These calculated values have been blurred a little, so none is exact

As on Te's site next to a vacancy of Cd in zinc-blende CdTe was studied in approximate HSE06 (remark: the host may rearrange around As_Te–v_Cd(-1); As_Te–v_Cd can rearrange into a lower defect), where its binding energy of the -1 complex equals 0.25 eV.

A complex of a single P atom replacing C and O substituting for C at nearest-neighbour separation in 4H-SiC was studied in approximate HSE06, where its neutral complex dissociation energy equals 1.29 eV.

F substituting for O with a vacancy left by a missing Zr atom as its nearest neighbour in monoclinic ZrO2 in P21/c was studied in approximate HSE06 (remark: the host may rearrange around F_O–v_Zr(0); F_O–v_Zr can rearrange into a lower defect; the host may rearrange around v_Zr(-1); v_Zr can rearrange into a lower defect), where its energy gain upon F_O(+1) + v_Zr(-1) → F_O–v_Zr(0) equals 0.59 eV.

A complex of arsenic in place of one silicon atom and boron at a silicon site in SiGe, ordered as zinc blende (the real alloy is random) was studied in approximate HSE06 (remark: As_Si–B_Si(0) can rearrange into a lower defect; B_Si(-1) can rearrange into a lower defect), where its pair binding energy (As_Si(+1) + B_Si(-1) → As_Si–B_Si(0)) equals 0.29 eV.

An extra, interstitial H atom beside a missing Sn atom in tetragonal rutile SnO2 was studied in approximate HSE06 (remark: v_Sn–H_i can rearrange into a lower defect; v_Sn can rearrange into a lower defect), where its energy lowering upon pairing, v_Sn(-3) + H_i(+1) → v_Sn–H_i(-2) equals 2.82 eV.

A complex of the Al_Ga substitutional defect and Fe on the Ga sublattice at nearest-neighbour separation in β-Ga2O3 was studied in approximate HSE06, where its binding energy (positive if they attract) (Al_Ga(0) + Fe_Ga(-1) → Al_Ga–Fe_Ga(-1)) equals 0.59 eV.

The nearest-neighbour pair of a single C atom replacing N and Ti at a site normally held by Si in β-Si3N4 was studied in approximate HSE06, where its binding energy (positive if they attract) (between neutral defects) equals -0.18 eV.

Within approximate HSE06, Ca replacing an Al atom paired with an O atom occupying a N site in 2H-AlN is found to have a binding energy in the neutral charge state of 5.46 eV.

Within approximate HSE06, As on Ge's site next to Si on Ge's site in rutile GeO2 is found to have a binding energy for E_F pinned at the valence band's top of 0.63 eV.

Within approximate HSE06, a nearest-neighbor pair of an oxygen vacancy and substitutional carbon on the silicon sublattice in α-quartz SiO2 is found to have a stabilization energy of the pair in C_Si(0) + v_O(-1) → C_Si–v_O(-1) of 2.05 eV.

Mg on Hf's site next to interstitial H in polar orthorhombic HfO2 was studied in approximate HSE06 (remark: the host may rearrange around Mg_Hf–H_i(+2); a lower state of Mg_Hf–H_i(+2) may be missing; the host may rearrange around Mg_Hf(+1)), where its energy released by the reaction Mg_Hf(+1) + H_i(+1) → Mg_Hf–H_i(+2) equals 0.6 eV.

Al in place of one B atom next to Si on the B site in hexagonal BN was studied in approximate HSE06, where its binding energy (Fermi level at the valence band's top) equals 0.44 eV.

Within approximate HSE06, a complex of a vacant O site and substitutional Al on the Mg site at nearest-neighbour separation in MgO in Fm-3m is found to have a binding energy (positive if they attract) (Al_Mg(+1) + v_O(+1) → Al_Mg–v_O(+2)) of -0.66 eV.

The 1NN complex of the C-on-N substitution with C substituting for Ga in alpha-GaN was studied in approximate HSE06, where its binding energy for E_F pinned at mid-gap equals 1.28 eV.

Within approximate HSE06, Se on S's site next to Ta on Mo's site in 2H-MoS2 in P63/mmc is found to have a complex binding energy for total charge -1 of -0.01 eV.

O on F's site next to a vacancy of F in CaF2 in Fm-3m was studied in approximate HSE06, where its neutral complex dissociation energy equals 4.24 eV.

C substituting for O paired with La on the Al site in α-Al2O3 was studied in approximate HSE06, where its stabilization energy of the pair in C_O(0) + La_Al(0) → C_O–La_Al(0) equals 0.78 eV.

Within approximate HSE06, the 1NN complex of F on the O sublattice with F occupying one O site in bixbyite Y2O3 is found to have a binding energy of the pair in charge state -2 of -0.33 eV.

Within approximate HSE06, the F_O substitutional defect directly beside the Y-on-Ti substitution in anatase TiO2 (remark: the host may rearrange around Y_Ti(+1)) is found to have a binding energy (positive if they attract) (Fermi level at the host's own trapped hole's level) of -0.11 eV.

Within approximate HSE06, the nearest-neighbour pair of H at an interstitial site and O occupying one As site in zinc-blende AlAs is found to have a binding energy (positive if they attract) (O_As(+1) + H_i(-1) → O_As–H_i(0)) of 2.08 eV.

K at a site normally held by Sn next to N on the O sublattice in alpha-SnO in P4/nmm was studied in approximate HSE06, where its fixed-charge binding energy for K_Sn(-1) + N_O(-1) → K_Sn–N_O(-2) equals -1.22 eV.

A complex of a single La atom replacing Hf and Sr occupying one Hf site at nearest-neighbour separation in HfZrO4 in Pc (an ordered alloy) was studied in approximate HSE06, where its reaction energy gain for La_Hf(0) + Sr_Hf(0) → La_Hf–Sr_Hf(0) equals 0.06 eV.

The N_O substitutional defect and N occupying one O site on neighbouring sites in hafnon, HfSiO4 was studied in approximate HSE06 (remark: the host may rearrange around N_O–N_O(+3)), where its binding energy (positive if they attract) (N_O(+1) + N_O(+2) → N_O–N_O(+3)) equals 3.8 eV.

Zn substituting for Si next to the F_i defect in silicon was studied in approximate HSE06, where its binding energy (Fermi level at the conduction band's bottom) equals 0.61 eV.

One H atom in an interstitial position in the first coordination shell of an interstitial C atom in cubic diamond (C) was studied in approximate HSE06, where its pair binding energy for a Fermi level at the valence band's top equals 2.9 eV.

F on the O site next to P at a Si site in orthorhombic Si2N2O was studied in approximate HSE06 (remark: the host may rearrange around F_O(0)), where its charge-conserving binding energy for F_O(0) + P_Si(+1) → F_O–P_Si(+1) equals 0.93 eV.

Within approximate HSE06, a complex of a Cu atom occupying a Zn site and a Zn atom at an interstitial site in wurtzite ZnO in P63mc is found to have a reaction energy gain for Cu_Zn(0) + Zn_i(+2) + e⁻ → Cu_Zn–Zn_i(+1) of 2.41 eV.

Substitutional Zn on the In site and the N-on-O substitution side by side in bixbyite In2O3 was studied in approximate HSE06, where its binding energy of the +3 complex equals 2.55 eV.

Within approximate HSE06, Li on Zn's site next to interstitial H in InGaZnO4 in P2/m (an ordered alloy) is found to have a binding energy (positive if they attract) (Li_Zn(0) + H_i(+1) → Li_Zn–H_i(+1)) of 0.53 eV.

Within approximate HSE06, magnesium on the aluminum site beside a hafnium atom occupying an aluminum site in rhombohedral perovskite LaAlO3 is found to have a complex binding energy, Hf_Al(+1) + Mg_Al(-1) → Hf_Al–Mg_Al(0) of 0.17 eV.